Surrogate-model predictions

Task: estimate the estimated r²SCAN+rVV10 result for R-3m MgCN2(01-12) on Fm-3m SrTe(100).
Answer: work of separation 0.34 J/m^2

Task: estimate the estimated r²SCAN+rVV10 result for Ti3SiC2 (0001) [P6_3/mmc] grown on Dy (10-11) [P6_3/mmc].
Answer: work of separation 3.52 J/m^2

Task: estimate the estimated r²SCAN+rVV10 result for ScPt3 (100) [Pm-3m] grown on SrO (100) [Fm-3m] (remark: this method failed a lab check: work of separation).
Answer: work of separation 1.05 J/m^2

Q: What does estimated r²SCAN+rVV10 give for PtGe (101) [Pnma] grown on TlInTe2 (110) [I4/mcm] (remark: this method failed a lab check: work of separation)?
A: The work of separation is 1.12 J/m^2.

Q: What does estimated r²SCAN+rVV10 give for Al (111) [Fm-3m] grown on Cu3TaSe4 (110) [P-43m] (remark: this method failed a lab check: work of separation)?
A: The work of separation is 0.79 J/m^2.

Task: estimate the estimated r²SCAN+rVV10 result for Ta3Al2C (100) [P4_132] grown on Ti3AlC (111) [Pm-3m].
Answer: work of separation 4.3 J/m^2

Task: estimate the estimated r²SCAN+rVV10 result for LaGa2 (10-11) [P6/mmm] grown on NbIr (101) [P4/mmm].
Answer: work of separation 2.8 J/m^2

Task: estimate the estimated r²SCAN+rVV10 result for ZrTe2 (0001) [P-3m1] grown on Ba2BiSbO6 (10-11) [R-3] (remark: this method failed a lab check: work of separation).
Answer: work of separation 0.34 J/m^2